{"compound": "CaIr2Ga5", "space_group": "Immm", "method": "ML-DFT (r2SCAN)", "B0 [GPa]": 86}
{"compound": "Ag₆Ga₃Sr₃Te₈Se₄", "space_group": "I4̄", "method": "ML-r2SCAN+rVV10", "B0 [GPa]": 44}
{"compound": "C7H12Cl3CuNO", "space_group": "P-1", "method": "ML-r2SCAN+rVV10", "B0 [GPa]": 15}
{"compound": "Co2Ni3Pt4Rh18", "space_group": "P-3m1", "method": "ML-DFT (r2SCAN)", "B0 [GPa]": 258}
{"compound": "HfLa₂C₃", "space_group": "Cmcm", "method": "ML-DFT (r2SCAN)", "B0 [GPa]": 107}
{"compound": "ZnNa₄TeO₆", "space_group": "C2", "method": "ML-DFT (r2SCAN)", "B0 [GPa]": 87}
{"compound": "BiZr", "space_group": "Cmcm", "method": "ML-DFT (r2SCAN)", "B0 [GPa]": 90}
{"compound": "CrScBiO₇", "space_group": "P6₁", "method": "ML-DFT (r2SCAN)", "B0 [GPa]": 51}